Learned estimates of DFT results for known or invented materials (not calculations)

## film of Pb(001) on GeO2(110) (rutile structure)
ML-r2SCAN+rVV10 results
remark: this method failed a lab check
ideal work of separation: 0.8 J/m2

## Cu(111) on Nb-ended NbB2(0001) (aluminium diboride structure)
ML-r2SCAN+rVV10 results
remark: this method failed a lab check
ideal work of separation: 4.3 J/m2